Estimates for ideal, clean interfaces

Formula  Theory  Ideal work of separation (W_sep) [J/m2]
C2/c Pd5B2(100) on C2/m CoGe(100)  ML-estimated r2SCAN+rVV10  3.05
ScTe(10-10) on top of CuAl2(110)  ML-estimated r2SCAN+rVV10  0.72